Machine-learning estimates for real and hypothetical materials.

Within ML-r²SCAN+SOC, C15H17FCl2O2 [P-1, No. 2] is found to have a coefficient α of the linear-in-k spin splitting in the conduction band of 0.0000 eV Å.

Within ML-r²SCAN+rVV10, Fe(110) on Hf-ended SrHfO3(010) (orthorhombic perovskite structure) (remark: this method failed a lab check) is found to have a Young's contact angle of 114 deg.

Sc2V4P2C7O8 [P-1] was studied in ML-r²SCAN+U shifted to the HSE06 gap, where its threshold energy for direct absorption of 1 per micrometer equals 1.45 eV.

ErHP4O12 [P-1, No. 2] was studied in ML-DFT (r2SCAN) (remark: 4f levels left out), where its bandgap pressure coefficient αP equals 66 meV/GPa.

Within ML-r²SCAN+rVV10, MgLaGeBr [R-3m, No. 166] is found to have an electron effective mass along the c axis of 2.18 m₀.

Bi2ZnNa2Cs2 [R-3m, No. 166] was studied in ML-r²SCAN+rVV10, where its ΘD from the first moment of the phonon DOS equals 167 K.

Zr5NbN6 [C2/m] was studied in ML-DFT (r2SCAN), where its ε2^inter(1.25 eV) equals 17.2.

ordered Ba2Al1.25In3.75Cu3 [C2, No. 5] was studied in ML-DFT (r2SCAN), where its elastic tensor component C33 equals 85 GPa.

V8AlPS10 [C2/m, No. 12] was studied in ML-DFT (r2SCAN), where its elastic tensor component C66 equals 57.7 GPa.

Within ML-r²SCAN+rVV10, RaGeS2 [Pmc21, No. 26] is found to have a vibrational energy at 0 K of 29.2 meV atom⁻¹.

Al3GaSr3 [C2/m, No. 12] was studied in ML-DFT (r2SCAN), where its ħω_p (max) equals 3.37 eV.

V2ZrSrS8 [P-3m1, No. 164] was studied in ML-r²SCAN shifted to the HSE06 gap, where its index of refraction at 589 nm for light polarized perpendicular to the c-axis equals 3.63.

Within ML-hybrid DFT (HSE06), TlCdAs [Pnma, No. 62] is found to have an estimated electronic band gap Eg with SOC included of 0.26 eV.

PdPt3Zr4 [Pm, No. 6] was studied in ML-DFT (r2SCAN), where its volume equals 19.0 Å3/atom.

Pb(SeO3)2 [R3] was studied in ML-r²SCAN+rVV10, where its mh* (ab plane) equals 3.9 m₀.

Within ML-DFT (r2SCAN), Ga2Zn6Al9Ge4 [P31m, No. 157] is found to have an E-modulus of 79 GPa.